Machine-learning estimates, not calculations

At the ML-r2SCAN+rVV10 level, Pm-3m LuPd(100) on P-3m1 Sc2C(01-11) shows a work of separation of 2.41 J/m².
At the ML-r2SCAN+rVV10 level, nickel subsulfide (10$\bar{1}$1) [R32] on trititanium aluminide (0001) [P6$_3$/mmc] shows a work of separation of 3.42 J/m².